BiAuNa2 (Cmcm), V_{Bi}^0 center, bismuth chemical potential at its upper limit by ML-r²SCAN+rVV10 -> formation energy 2.0 eV
Pt(001)/NbO(110) stack by ML-r²SCAN+rVV10 (remark: this method failed a lab check) -> work of separation 4.2 J/m²